Estimates, from a fitted model

Columns: ML-estimated band gap [eV]; ML-estimated Debye temperature θ_D [kelvins]; ML-estimated volume per atom [Å³]; ML-estimated formation enthalpy [eV/atom]; ML-estimated Youngs modulus [gigapascals]
Al6Li3ClO10 (space group R3m), 7.15, 686, 11.31, -3.2, 151
Ag0.9BaCu0.1Sb, 0.72, 221, 30.7, -0.80, 70
Ba0.8Ca0.2F2, 10.29, 308, 17.96, -4.2, 71
Mo0.02W0.98S2, 2.07, 255, 17.74, -0.9, 103
AlSr3N3, 1.71, 361, 18.35, -1.0, 98
P2Ti2O7, 2.55, 463, 12.53, -2.8, 96
CdAl2Sc2Se7, 2.00, 237, 24.8, -1.4, 57
Ba3BS4Cl, 3.65, 220, 27.0, -2.0, 46.5